Properties predicted by machine learning for real and hypothetical materials:

We ran ML-r2SCAN with HSE06 band edges on a TaIr/AlN(10-10) Schottky contact (remark: this method failed a lab check) and found that its n-type Schottky barrier is 2.78 eV.

When H solute in Au at 450 K is calculated with ML-DFT (r2SCAN), the ΔG_seg (bulk → GB) is -0.15 eV.

When AlAs₁₋ₓPₓ (x = 0.125)/AlAs (substrate: Ge(110)) is calculated with ML-HSE06 + SOC (remark: this method failed a lab check), the conduction-band offset (AlAs minus AlAs₀.₈₇₅P₀.₁₂₅) is 0.03 eV.

When the (100) face of O₅SbTa (space group C2/c) is calculated with ML-RPBE, the CH₃ adsorption energy using the revised PBE functional of Hammer, Hansen and Nørskov is 0.48 eV.

We ran ML-r2SCAN and r2SCAN+rVV10 on Cu₃Tb₇Te₁₂ (space group Cm) and found that its static dielectric constant ε_0 is 18.1.

We ran an ML model of a dielectric-dependent hybrid + SOC on LaₓBi₁₋ₓInO₃ (x = 0.5)/NaSbO₃ (substrate: PrScO₃(001)) (remark: this method failed a lab check) and found that its valence-band offset (La₀.₅Bi₀.₅InO₃ minus NaSbO₃) is 1.22 eV.

We ran ML-DFT (r2SCAN) on the (11-20) face of Hg₄SnSr (space group P-6) and found that its specific surface energy is 0.40 J m-2.

We ran ML-r2SCANh on O₁₆Sb₆Sr (space group Amm2) and found that its high-frequency dielectric constant ε_∞ is 3.63.